Estimated by a model fitted to DFT

| Compound | Theory | Work of separation [J/m2] |
|---|---|---|
| Ca3GeO (110) (Imma) grown on CeO2 (111) (Fm-3m) | estimated r2SCAN+rVV10 | 1.83 |
| Pm-3m ScAl3(100) on I4/mcm Hf2Si(211) | estimated r2SCAN+rVV10 | 3 |